Estimates, from a fitted model

compound | ML-estimated lattice constant c [ångströms]
Sr₃YSbO₃ (P6₃/mmc): 15.19
SrBaTeF (P4/nmm): 12.97
YZnGe (P6/mmm): 5.49
La₂Zn (I4/mmm): 11.37
Cu₃NiNb₂O₉ (P3̄c1): 11.21
SmOI (R-3m): 15.55
Ba₁₇Tb₁₆Ni₈Pt₄O₅₇ (I4/m): 6.55
Hf₂Al₀.₂₅Sn₀.₇₅C (P6₃/mmc): 18.33